| compound | space group | theory | shear modulus G [GPa] |
|---|---|---|---|
| Mg15PbSe8S7O | P-1, No. 2 | ML-r2SCAN | 48.8 |